Estimates for ideal, clean interfaces

Compound, Theory, Remark, Result
cubic YB6(111) deposited on rhombohedral B6P(0001), ML-predicted r2SCAN+rVV10, this method failed a lab check: work of separation, work of separation per unit area 3.06 J/m2
Al3Sc(111) on V-terminated 211 MAX-type V2AlC(0001), ML-predicted r2SCAN+rVV10, "this method has passed no lab check, and failed one on pairs that react", interface separation energy 3.92 J/m2
hexagonal Zn(0001) deposited on cubic Mo3Si(110), ML-predicted r2SCAN+rVV10, -, work of separation per unit area 3.95 J/m2
hexagonal Ru(0001) deposited on cubic PtSn2(110), ML-predicted r2SCAN+rVV10, -, work of separation per unit area 2.89 J/m2
P4/mmm TiAl(110) on R3m NiS(11-20), ML-predicted r2SCAN+rVV10, -, work of separation per unit area 3.12 J/m2
cubic HfB12(100) deposited on pyrochlore La2Sn2O7(100), ML-predicted r2SCAN+rVV10, this method failed a lab check: work of separation, work of separation per unit area 2.03 J/m2
Pm-3m TbZn(100) on P63/mmc Tl(0001), ML-predicted r2SCAN+rVV10, -, work of separation per unit area 2.06 J/m2
monoclinic ZrSe3(001) deposited on tetragonal Bi2O2Se(103), ML-predicted r2SCAN+rVV10, -, work of separation per unit area 0.36 J/m2
orthorhombic IrSi(010) deposited on bcc Nb(111), ML-predicted r2SCAN+rVV10, -, work of separation per unit area 4.59 J/m2
Pb(111) on rutile-type MgF2(101), ML-predicted r2SCAN+rVV10, this method failed a lab check: a work of adhesion's change between two substrates, interface separation energy 0.32 J/m2
Pm-3m YMg(110) on Pm-3m ZrRu(100), ML-predicted r2SCAN+rVV10, -, work of separation per unit area 4.4 J/m2
Im-3m V(111) on Pm-3m SmRh(111), ML-predicted r2SCAN+rVV10, -, work of separation per unit area 4.24 J/m2
cubic TmAu(110) deposited on cubic GaAs(110), ML-predicted r2SCAN+rVV10, this method failed a lab check: work of separation, work of separation per unit area 1.71 J/m2
tetragonal MoSi2(101) deposited on tetragonal Mo2B(101), ML-predicted r2SCAN+rVV10, -, work of separation per unit area 4.21 J/m2
δ-Ni2Si(001) deposited on B2 VTc(100), ML-predicted r2SCAN+rVV10, -, work of separation per unit area 5 J/m2
Ibam Ti6Ge5(010) on R-3m Y2C(0001), ML-predicted r2SCAN+rVV10, -, work of separation per unit area 2.72 J/m2
Fm-3m InTe(100) on Cmcm Fe3Al2Si4(001), ML-predicted r2SCAN+rVV10, -, work of separation per unit area 1.56 J/m2
cubic FeRh(100) deposited on tetragonal Zr3Te(110), ML-predicted r2SCAN+rVV10, -, work of separation per unit area 4.13 J/m2
palmierite-type Sr3V2O8(0001) deposited on ε-GaSe(0001), ML-predicted r2SCAN+rVV10, -, work of separation per unit area 0.3 J/m2
cubic Laves phase NdPt2(100) deposited on chalcopyrite MgGeP2(001), ML-predicted r2SCAN+rVV10, this method failed a lab check: work of separation, work of separation per unit area 3 J/m2
Pnma SrHfO3(101) on Pm-3m BaSnO3(100), ML-predicted r2SCAN+rVV10, -, work of separation per unit area 3.11 J/m2
hexagonal Mg(10-11) deposited on cubic LaSe(100), ML-predicted r2SCAN+rVV10, -, work of separation per unit area 0.85 J/m2
413 MAX phase AlTi4N3(0001) deposited on tetragonal WSi2(110), ML-predicted r2SCAN+rVV10, -, work of separation per unit area 5.21 J/m2
cubic Mo3Ga(111) deposited on SiO2(110) (I-42d), ML-predicted r2SCAN+rVV10, this method failed a lab check: work of separation, work of separation per unit area 2.43 J/m2